However they are worded, all statements below give machine-learned estimates of the named method's results, not calculations or measurements. Some random noise has been added.

Estimated attachment energy (one extra neutral interstitial joining a neutral cluster, positive if bound) for Ta at an interstitial site trapped by the dopant-decorated vacancy B3V in germanium (estimated HSE06): 5.23 eV.
Turning to the 1NN complex of an empty Ti lattice site with one Mo atom in an interstitial position in rutile TiO2, the estimated HSE06 binding energy (drop in energy from two distant neutral defects to one neutral pair) amounts to 9.4 eV.
If you need the relaxed work of separation (impurity left on the energetically preferred surface) for an overlayer of Sn(100) on GaN(10-10) (wurtzite structure) with H at a dose of 4.3e14 cm^-2 at the buried interface (remark: not checked against measurements), estimated r2SCAN gives 0.9 J/m2.
The estimated HSE06 data give the binding energy (separated minus paired, all defects neutral) for the Pd_Ti substitutional defect directly beside substitutional Se on the O site in anatase TiO2 as 1.75 eV.
Estimated r2SCAN+rVV10 | Ni(111) on corundum-type Ga2O3(0001) with F at 9.3 atoms per nm² where the two meet (remark: this method failed a lab check: a work of adhesion's change between two substrates) | work of adhesion (energy per area to part the interface into relaxed surfaces, leaving the impurity where the energy is lower) | about 0.8 J/m²
Turning to a single Sb atom replacing Si at the plane of contact between amorphous Sn0.6Zn0.4O1.6 and Si(001) (remark: an idealized interface; a learned potential made the glass), the estimated r2SCAN dopant segregation energy (positive if the dopant prefers the semiconductor interior to every interface site) amounts to -1.3 eV.
For the neutral-pair binding energy (positive when the pair is more stable than its separate neutral parts) for the nearest-neighbour pair of an extra Zn atom between lattice sites and interstitial Ag in silicon, the estimated HSE06 value is 0.4 eV.
We consider a film of TiAl(101) on HfO2(-111) (baddeleyite structure) with S at an areal density of 6.1 nm^-2 at the interface (remark: this method failed a lab check: a work of adhesion's change between two substrates), for which the estimated r2SCAN+rVV10 interfacial work of separation (both surfaces relaxed, impurity retained by the one that binds it more strongly) is 0.95 J/m2.
Method: estimated HSE06; property: overall cluster binding energy (all species neutral, positive when more stable than the fully separated parts); structure: the dopant-decorated vacancy Al2AsV in germanium; value: 2.8 eV.
For the relaxed separation energy per unit area for the Sn(100)-on-fluorite-type CaF2(111) interface carrying 7.9 atoms/nm² of B (remark: not checked against measurements), the estimated r2SCAN value is 0.1 J/m2.
Our estimated r2SCAN estimate of the interfacial segregation energy (energy at the preferred interface site, taking the semiconductor interior as zero) for one In atom in place of a host Ge atom placed at the Pt2Ge-on-Ge(111) interface (remark: an idealized interface) is -1.1 eV.
Note on a complex of Sb substituting for O and substitutional Cd on the Zr site at nearest-neighbour separation in Hf0.5Zr0.5O2 in hafnia's polar orthorhombic form, with Hf and Zr in alternate (001) planes (remark: all defects neutral): defect-defect binding energy with estimated HSE06 is 2.93 eV.
With exchange and correlation described by estimated HSE06, the neutral-pair binding energy (positive when the pair is more stable than its separate neutral parts) for the 1NN complex of Ti at an interstitial site with interstitial F in rock-salt MgO is 6.0 eV.
Going by estimated HSE06, the binding energy (neutral pair relative to its separate neutral parts, positive if bound) for In0.5Ga0.5As, with In and Ga in alternate (001) planes (the real alloy is mostly random) containing Mg at a site normally held by In and one Cl atom in place of a host As atom as nearest neighbours should be about 1.19 eV.
Estimated r2SCAN | the IrSn/Ge(001) heterointerface hosting a single B interstitial (remark: an idealized interface) | solute segregation energy (energy with the dopant at its preferred interface site less that with it in the semiconductor) | about -2.7 eV
